B2TaSbO8 (Cmmm) | ML-HSE06 | predicted lowest direct bandgap including spin-orbit interaction: 3.82 eV
GeAsSe (Pnna, No. 52) | ML-r²SCAN+rVV10 | predicted lowest direct bandgap including spin-orbit interaction: 1.80 eV